Estimates from a network trained on simulations for materials that may not exist (not simulated directly):

crystal & space group & functional & real dielectric function ε$_{1}$(633 nm) \\
\hline
monoclinic CaZn$_{15}$GaAg$_{2}$Pd$_{12}$ & P2$_{1}$/m & ML-r2SCAN meta-GGA & -11.3 \\
Hf2Al3 & C2/m & ML-r2SCAN meta-GGA & 2.8 \\
rhombohedral Ti$_{2}$SiAl$_{2}$ & R$\bar{3}$m & ML-r2SCAN meta-GGA & 3.1 \\
tetragonal Sc$_{2}$Co$_{8}$Te & P4/mmm & ML-r2SCAN meta-GGA & -3.2 \\
Ni6ZnGa8 & Pm-3m & ML-r2SCAN meta-GGA & 0.7 \\
tetragonal Sc$_{4}$Cu$_{3}$Pd & P4/mmm & ML-r2SCAN meta-GGA & -3.7 \\
trigonal YSc$_{2}$In$_{6}$Cu$_{2}$Sn$_{3}$ & P3m1 & ML-r2SCAN meta-GGA & -11.3 \\
tetragonal LaRhVO & P4/nmm & ML-r2SCAN meta-GGA & 2.6 \\
monoclinic YScCr$_{2}$B$_{8}$ & P2/m & ML-r2SCAN meta-GGA & 10.2 \\
tetragonal Sc$_{6}$Al$_{2}$Zn$_{3}$Cd$_{3}$B$_{5}$C$_{3}$ & P4/mmm & ML-r2SCAN meta-GGA & 0.3 \\
Mg2NiAgN & P4/mmm & ML-r2SCAN meta-GGA & -2.9 \\
cubic LiPt$_{4}$Sn$_{12}$ & Im$\bar{3}$ & ML-r2SCAN meta-GGA & -1.2 \\
monoclinic Sc$_{6}$BP$_{2}$S$_{3}$ & C2/m & ML-r2SCAN meta-GGA & 4.8 \\
tetragonal LaCuAs & I4$_{1}$md & ML-r2SCAN+rVV10 & 9.1 \\
hexagonal FePtAu$_{3}$Sn$_{2}$ & P6$_{3}$/mmc & ML-r2SCAN meta-GGA & -8.6 \\
orthorhombic LaIrGa$_{2}$ & Cmcm & ML-r2SCAN meta-GGA & -0.2 \\
Sr3Ni2Cu2Sb4 & P-3m1 & ML-r2SCAN meta-GGA & 6.2 \\
OCoIrIn & P-6m2 & ML-r2SCAN meta-GGA & 0.6 \\
monoclinic Zr$_{3}$NiSi$_{3}$ & C2/m & ML-r2SCAN meta-GGA & 4.5 \\
SrY2GeC & P4/mmm & ML-r2SCAN meta-GGA & 8.6 \\
monoclinic Cu$_{2}$Ir$_{3}$Y$_{2}$ & C2/m & ML-r2SCAN meta-GGA & -2.2 \\
tetragonal Ca$_{2}$RhAuC & P4/mmm & ML-r2SCAN meta-GGA & -2.4 \\
monoclinic Zr$_{3}$Rh$_{4}$Zn & Pm & ML-r2SCAN meta-GGA & 6.6 \\
Ge5Fe3O & P63/mcm & ML-r2SCAN meta-GGA & 3.6 \\